Estimates from a network trained on simulations for known or invented materials (not calculations).

amorphous Te80Sn12Nb8 oxide | ML-r2SCAN+rVV10 (remark: a learned potential made the glass) | Young's modulus: 51.8 GPa
melt-quenched amorphous SiAlHfO$_x$N$_y$ (Si:Al:Hf = 42:31:27, O:N = 51:49) | ML-r2SCAN+rVV10 (remark: a learned potential made the glass) | Young's modulus: 165 GPa